Surrogate-model predictions for materials that may not exist

ML-GGA-PBEsol predicts that RuGe2 (space group Cmce, #64) has an estimated Eg of 0.00 eV.